Approximate values from a learned model:

ML-r2SCAN meta-GGA predicts that a neutral vacancy on the Al sublattice in BaAl2 [C2/c] (Al-rich) has a formation energy of 1.20 eV.